Estimates for ideal, clean interfaces

At the ML-estimated r2SCAN+rVV10 level, a Ta2Te3 (20-1)/Bi2Se3 (0001) junction (remark: this method failed a lab check: work of separation) shows an interfacial work of separation of 0.2 J m⁻². At the ML-estimated r2SCAN+rVV10 level, a Nb (110)/KCuO2 (010) junction (remark: this method failed a lab check: work of separation) shows an interfacial work of separation of 0.3 J m⁻². According to ML-estimated r2SCAN+rVV10, a Ni3Si (100)/CuAl (11-2) junction has an interfacial work of separation of 4.2 J m⁻². According to ML-estimated r2SCAN+rVV10, a Zr2Se (100)/Ac2O3 (01-11) junction (remark: this method failed a lab check: work of separation) has an interfacial work of separation of 1 J m⁻². At the ML-estimated r2SCAN+rVV10 level, P4/mmm MnPt(110) on Fm-3m BaO(100) (remark: this method failed a lab check: work of separation) shows an interfacial work of separation of 1.2 J m⁻². At the ML-estimated r2SCAN+rVV10 level, a CuSe2 (001)/TiO2 (110) [P42/mnm] junction (remark: this method failed a lab check: work of separation) shows an interfacial work of separation of 0.7 J m⁻². At the ML-estimated r2SCAN+rVV10 level, a HfW2 (111)/SrMg (111) junction shows an interfacial work of separation of 2.8 J m⁻². At the ML-estimated r2SCAN+rVV10 level, a VNi3 (112)/PtSi (101) junction shows an interfacial work of separation of 3.9 J m⁻². According to ML-estimated r2SCAN+rVV10, a Ru5Si3 (010)/Li2Te (111) junction (remark: this method failed a lab check: work of separation) has an interfacial work of separation of 1.3 J m⁻². According to ML-estimated r2SCAN+rVV10, the Cr (110)/Y-terminated YB2 (11−21) interface (remark: this method has passed no lab check, and failed one on pairs that react) has an interfacial work of separation of 2.4 J m⁻². At the ML-estimated r2SCAN+rVV10 level, a NiB (010)/Bi2Ru2O7 (100) junction shows an interfacial work of separation of 1.2 J m⁻². At the ML-estimated r2SCAN+rVV10 level, Fd-3m HfW2(111) on Fd-3m PrMg2(111) shows an interfacial work of separation of 3.4 J m⁻². At the ML-estimated r2SCAN+rVV10 level, Ca(111) on RuO2(101) (rutile structure) (remark: this method has passed no lab check, and failed one on pairs that react) shows an interfacial work of separation of 3.4 J m⁻². At the ML-estimated r2SCAN+rVV10 level, Fm-3m LaMg3(110) on Fm-3m Ag(100) shows an interfacial work of separation of 2 J m⁻². According to ML-estimated r2SCAN+rVV10, a Ca3WO6 (010)/SrTiO3 (110) junction has an interfacial work of separation of 2.6 J m⁻². At the ML-estimated r2SCAN+rVV10 level, a WSe2 (0001)/BeTe (110) junction shows an interfacial work of separation of 0.2 J m⁻².